tetragonal ordered Zn0.8Cd0.2Te0.2S0.8 (I-4, #82) was studied in ML-hybrid DFT (HSE06), where its estimated band gap equals 2.59 eV.
Within ML-hybrid DFT (HSE06), rhombohedral Ca2H2O4 (R-3m, #166) is found to have an estimated band gap of 5.00 eV.
Within ML-hybrid DFT (HSE06), C12H20N12Na2BaO18 (P-1) is found to have an estimated band gap of 5.17 eV.
monoclinic AgLiS4Y2 (P2/m, #10) was studied in ML-DD-RSH-CAM with spin-orbit coupling, where its estimated band gap equals 2.92 eV.
hexagonal Ce2N2Se (P6_3/mmc, #194) was studied in ML-GW (G₀W₀@r2SCAN), where its estimated band gap equals 1.58 eV.
Within ML-hybrid DFT (HSE06), monoclinic La11O16Ta4 (C2/m, #12) is found to have an estimated band gap of 0.00 eV.
trigonal Co4Nb9O51Sc7Ta7 (P-31c, #163) was studied in ML-hybrid DFT (HSE06), where its estimated band gap equals 0.31 eV.
orthorhombic Ga2S5Si (C222_1, #20) was studied in ML-hybrid DFT (HSE06), where its estimated band gap equals 3.09 eV.
Cr2ZnF8 (C2/m) was studied in ML-hybrid DFT (HSE06), where its estimated band gap equals 4.91 eV.
Within ML-hybrid DFT (HSE06), monoclinic Ba2GaNaS4 (P2_1/m, #11) is found to have an estimated band gap of 3.19 eV.
rhombohedral Br8HgSr3 (R-3m, #166) was studied in ML-hybrid DFT (HSE06), where its estimated band gap equals 2.75 eV.
Within ML-hybrid DFT (HSE06), CuAgMn2 (P4/mmm) is found to have an estimated band gap of 0.00 eV.
Within ML-GW (G₀W₀@HSE06), orthorhombic Hf2LuN5Zr (Cmcm, #63) is found to have an estimated band gap of 1.22 eV.
Within ML-hybrid DFT (HSE06), monoclinic BaO12Ru4 (P2/m, #10) is found to have an estimated band gap of 0.05 eV.
Within ML-G0W0 with spin-orbit coupling, Hg2Al4GeSiSb8 (C2) is found to have an estimated band gap of 0.80 eV.
monoclinic Nd2NiO6Pt (P2_1/c, #14) was studied in ML-hybrid DFT (HSE06) (remark: 4f levels left out), where its estimated band gap equals 3.43 eV.
Within ML-hybrid DFT (HSE06), NaLiV2Mo2O12 (R3) is found to have an estimated band gap of 3.60 eV.
LuCrO3 (P-1) was studied in ML-hybrid DFT (HSE06), where its estimated band gap equals 4.40 eV.
tetragonal KO2Y (I-42d, #122) was studied in ML-hybrid DFT (HSE06), where its estimated band gap equals 4.70 eV.
triclinic C24H18Cl2N4O2 (P-1, #2) was studied in ML-hybrid DFT (HSE06), where its estimated band gap equals 3.50 eV.
monoclinic I4Mg (P2_1/c, #14) was studied in ML-hybrid DFT (HSE06), where its estimated band gap equals 2.50 eV.
Within ML-hybrid DFT (HSE06), cubic HfIn31Sb32 (P-43m, #215) is found to have an estimated band gap of 0.00 eV.
Within ML-G0W0 with spin-orbit coupling, rhombohedral CdInPSe (R3m, #160) is found to have an estimated band gap of 1.38 eV.
orthorhombic AgNaO3Sn (Fddd, #70) was studied in ML-G0W0 with spin-orbit coupling, where its estimated band gap equals 2.32 eV.
Within ML-hybrid DFT (HSE06), monoclinic CoCuSe2 (P2_1, #4) is found to have an estimated band gap of 0.33 eV.
Within ML-hybrid DFT (HSE06), tetragonal BrHo4Na5O16Si4 (I-4, #82) (remark: 4f levels left out) is found to have an estimated band gap of 6.25 eV.
triclinic C8H15N3S (P-1, #2) was studied in ML-hybrid DFT (HSE06), where its estimated band gap equals 4.34 eV.
Ge3SbN3Po3 (P63) was studied in ML-hybrid DFT (HSE06), where its estimated band gap equals 0.77 eV.
orthorhombic magnesium nitride (Mg3N2) (Pbcn, #60) was studied in ML-hybrid DFT (HSE06), where its estimated band gap equals 2.58 eV.
Within ML-hybrid DFT (HSE06), V15Co4As4Ru5 (C2/m) is found to have an estimated band gap of 0.00 eV.
Within an ML model of an optimally tuned hybrid with spin-orbit coupling, LaYMgS4 (Imm2) is found to have an estimated band gap of 2.76 eV.
Within ML-hybrid DFT (HSE06), monoclinic Cl6GdI12Na3Si3 (C2, #5) is found to have an estimated band gap of 3.39 eV.